Calculated results with some random noise added

1. zinc-blende AlAs in F-43m, Te on As's site next to Te on As's site: approximate HSE06 (remark: the host may rearrange around Te_As–Te_As(0)) association energy (neutral defects, isolated defects minus complex) -0.11 eV
2. GaN, Fe_{Ga}-S_{N} complex: approximate HSE06 association energy (n-type limit, E_F = E_c, isolated defects minus complex) 1.23 eV
3. bixbyite In2O3 in Ia-3, Mo on In's site next to Zr on In's site: approximate HSE06 association energy ((Mo_{In}-Zr_{In})⁺³ formed from Mo_{In}⁺² + Zr_{In}⁺¹, isolated defects minus complex) -0.58 eV
4. ZnO, Li_{Zn}-V_{Zn} complex: approximate HSE06 (remark: Li_Zn probably holds its hole too weakly here) association energy ((Li_{Zn}-V_{Zn})⁻³ formed from Li_{Zn}⁻¹ + V_{Zn}⁻², isolated defects minus complex) -0.36 eV
5. InGaZnO₄ in P2/m, #10, Al_{Zn}-Hᵢ complex, chemically ordered alloy: approximate HSE06 association energy (E_F = E_v + E_g/2, isolated defects minus complex) -0.54 eV
6. alpha-Al2O3 in R-3c, C on Al's site next to Ti on Al's site: approximate HSE06 (remark: C_Al–Ti_Al(-1) has rearranged away from the named sites) association energy ((C_{Al}-Ti_{Al})⁻¹ formed from C_{Al}⁻¹ + Ti_{Al}⁰, isolated defects minus complex) 1.35 eV
7. monoclinic HfO₂ in P2₁/c, #14, S_{O}-Cuᵢ complex: approximate HSE06 (remark: a level of S_O–Cu_i may be missing) association energy ((S_{O}-Cuᵢ)⁻¹ formed from S_{O}⁰ + Cuᵢ⁻¹, isolated defects minus complex) 1.19 eV
8. HfSiO4 in I41/amd, La on Hf's site next to a vacancy of O: approximate HSE06 association energy (neutral defects, isolated defects minus complex) 3.43 eV
9. C-type Sc₂O₃, Zr_{Sc}-V_{O} complex: approximate HSE06 association energy ((Zr_{Sc}-V_{O})⁻¹ formed from Zr_{Sc}⁻¹ + V_{O}⁰, isolated defects minus complex) 0.13 eV
10. ordered Hf₀.₅Zr₀.₅O₂ in Pc, #7, La_{Zr}-Y_{Zr} complex, chemically ordered alloy: approximate HSE06 (remark: the host may rearrange around La_Zr–Y_Zr(+2); the host may rearrange around La_Zr(+2)) association energy ((La_{Zr}-Y_{Zr})⁺² formed from La_{Zr}⁺² + Y_{Zr}⁰, isolated defects minus complex) 0.51 eV
11. zinc-blende GaAs in F-43m, Be on Ga's site next to Be on Ga's site: approximate HSE06 association energy (neutral defects, isolated defects minus complex) -0.85 eV
12. 3C-SiC in F-43m, #216, Al_{Si}-B_{Si} complex: approximate HSE06 (remark: Al_Si(0) may not be converged) association energy ((Al_{Si}-B_{Si})⁰ formed from Al_{Si}⁰ + B_{Si}⁰, isolated defects minus complex) 0.84 eV
13. Si, In_{Si}-S_{Si} complex: approximate HSE06 association energy ((In_{Si}-S_{Si})⁺¹ formed from In_{Si}⁻¹ + S_{Si}⁺², isolated defects minus complex) 2.28 eV
14. α-quartz SiO₂, B_{Si}-Fᵢ complex: approximate HSE06 (remark: B_Si–F_i(-2) is lower with its parts further apart; B_Si–F_i can rearrange into a lower defect; F_i can rearrange into a lower defect) association energy ((B_{Si}-Fᵢ)⁻² formed from B_{Si}⁻¹ + Fᵢ⁻¹, isolated defects minus complex) -1.48 eV
15. β-Ga2O3 in C2/m, Li on Ga's site next to a vacancy of O: approximate HSE06 association energy ((Li_{Ga}-V_{O})⁻² formed from Li_{Ga}⁻² + V_{O}⁰, isolated defects minus complex) 0.79 eV
16. hexagonal La2O3 in P-3m1, Al on La's site next to Sr on La's site: approximate HSE06 (remark: the host may rearrange around Al_La–Sr_La(+1)) association energy ((Al_{La}-Sr_{La})⁺¹ formed from Al_{La}⁺¹ + Sr_{La}⁰, isolated defects minus complex) 0.72 eV
17. rutile GeO₂ in P4₂/mnm, #136, V_{Ge}-V_{O} complex: approximate HSE06 (remark: the host may rearrange around v_Ge–v_O(+1); v_Ge–v_O can rearrange into a lower defect; the host may rearrange around v_Ge(-1); v_Ge can rearrange into a lower defect) association energy ((V_{Ge}-V_{O})⁺¹ formed from V_{Ge}⁻¹ + V_{O}⁺², isolated defects minus complex) 3.21 eV
18. Cu₂O in Pn-3m, #224, N_{O}-N_{O} complex: approximate HSE06 association energy ((N_{O}-N_{O})⁺¹ formed from N_{O}⁰ + N_{O}⁺¹, isolated defects minus complex) -0.03 eV
19. monoclinic ZrO₂ in P2₁/c, #14, C_{O}-La_{Zr} complex: approximate HSE06 association energy ((C_{O}-La_{Zr})⁰ formed from C_{O}⁺¹ + La_{Zr}⁻¹, isolated defects minus complex) 1.33 eV
20. AlN, Be_{Al}-Ti_{Al} complex: approximate HSE06 association energy ((Be_{Al}-Ti_{Al})⁰ formed from Be_{Al}⁻¹ + Ti_{Al}⁺¹, isolated defects minus complex) 0.88 eV
21. ZnTe, N_{Te}-N_{Te} complex: approximate HSE06 association energy ((N_{Te}-N_{Te})⁻² formed from N_{Te}⁻¹ + N_{Te}⁻¹, isolated defects minus complex) -0.77 eV
22. beta-Si₃N₄, C_{N}-Si_{N} complex: approximate HSE06 association energy (neutral defects, isolated defects minus complex) 3.91 eV
23. h-BN in P6₃/mmc, #194, Be_{B}-V_{N} complex: approximate HSE06 association energy (E_F = E_v + E_g/2, isolated defects minus complex) 3.33 eV
24. C in Fd-3m, #227, N_{C}-Hᵢ complex: approximate HSE06 association energy ((N_{C}-Hᵢ)⁺¹ formed from N_{C}⁺¹ + Hᵢ⁰, isolated defects minus complex) 1.32 eV